Neural-network predictions

Q: What does ML-r2SCAN give for monoclinic ScPSi in #15?
A: The mean linear CTE at 300 K is 11.2 ×10⁻⁶ K⁻¹.

Task: estimate the ML-r2SCAN result for monoclinic ZrMnO4 in #13.
Answer: mean linear CTE at 300 K 6.2 ×10⁻⁶ K⁻¹

Q: What does ML-r²SCAN, quasi-harmonic to first order give for PrNbO4 in P63cm?
A: The r2SCAN-calculated average linear thermal expansivity at T = 300 K is 9.0 ×10⁻⁶ K⁻¹.

Task: estimate the ML-r2SCAN result for triclinic Re2Sc3Mg3Y3Rb6O22 in #2.
Answer: mean linear CTE at 300 K 11.2 ×10⁻⁶ K⁻¹